Machine-learning estimates, not calculations

Calculations on a nearest-neighbor pair of an O_i interstitial and a P_Zr substitution in Hf0.5Zr0.5O2 in hafnia's polar orthorhombic form, with Hf and Zr in alternate (001) planes with ML-HSE06 (remark: shallow levels aren't counted) yield a +1/-1 level relative to the VBM of 2.06 eV.

With ML-estimated r2SCAN, we obtain for Ni migration by the vacancy mechanism in TaC (space group Fm-3m) (rock-salt, on C's site, paired with a vacancy of C) a migration barrier of 3.86 eV.

With estimated HSE06, we obtain for the Re-on-Mg substitution directly beside one Be atom in an interstitial position in rock-salt MgO (remark: shallow levels aren't counted) a transition level for -1/-2 relative to the VBM of 6.52 eV.

Calculations on Li at an interstitial site in the first coordination shell of In substituting for Zn in zinc-blende ZnTe with estimated HSE06 (remark: shallow levels aren't counted) yield a location of ε(+2/0) above the valence band edge of 2.11 eV.

Calculations on the Be_Al-C_O pair in alpha-Al2O3 with ML-HSE06 (remark: shallow levels aren't counted) yield a +2/+1 level, VBM-referenced of 3.08 eV.

With estimated HSE06, we obtain for a single Ba atom replacing Zr paired with Si at a site normally held by Zr at nearest-neighbour distance in m-ZrO2 (remark: shallow levels aren't counted) a 0/-2 transition level relative to the CBM (downward) of 3.32 eV.

With surrogate HSE06, we obtain for Se occupying one N site adjacent to a single Ga atom replacing Al in wurtzite AlN (space group P63mc) an association energy for Ga_Al(0) + Se_N(0) + e⁻ → Ga_Al–Se_N(-1) of 0.48 eV.

With ML-estimated r2SCAN, we obtain for Pd migration by the interstitial mechanism in HfO2 (space group Pca21) (polar orthorhombic, charge 0) a diffusion barrier of 1.41 eV.

With estimated HSE06, we obtain for the nearest-neighbour configuration of N at an interstitial site and Na at a site normally held by C in diamond (remark: shallow levels aren't counted) a (0/-1) level measured from the valence band maximum of 2.57 eV.

With estimated HSE06, we obtain for the first-neighbour pair formed by a single Te atom replacing As and Cl substituting for As in zinc-blende AlAs a binding energy (positive if they attract) (Cl_As(+2) + Te_As(+1) → Cl_As–Te_As(+3)) of -0.58 eV.

Calculations on Co_i in charge state +1 in GaP (zinc-blende) with surrogate HSE06 yield a migration barrier of 0.71 eV.

Calculations on a complex of boron on the gallium site and interstitial oxygen in wurtzite GaN (space group P63mc) with ML-predicted HSE06 yield an energy released by the reaction B_Ga(+1) + O_i(+1) → B_Ga–O_i(+2) of 1.29 eV.